Estimated by a model fitted to DFT

According to surrogate HSE06, a nearest-neighbor pair of Hf at a La site and C on the La site in hexagonal La2O3 (remark: shallow levels aren't counted) has a -3/-4 transition level relative to the CBM (downward) of 1.04 eV.

According to estimated HSE06, W at a site normally held by In as a nearest neighbour of a single N atom replacing P in zinc-blende InP (remark: shallow levels aren't counted) has a E_C − ε(+3/+2) of 1.26 eV.

At the ML-HSE06 level, a Fe_i interstitial beside a silicon atom occupying a carbon site in diamond (remark: shallow levels aren't counted) shows a depth of the +1/0 level below the CBM of 1.81 eV.

At the ML-estimated HSE06 level, a N vacancy beside Fe at a B site in h-BN (P63/mmc) (remark: shallow levels aren't counted) shows a E_C − ε(0/-1) of 1.75 eV.